# Values estimated by a neural network (not first-principles results)

ML-r2SCAN+rVV10 predicts that Li<sub>2</sub>Y<sub>2</sub>Tl<sub>2</sub>GeTe<sub>11</sub> (C2/c) has a ΔE<sub>f</sub> of -0.74 eV per atom.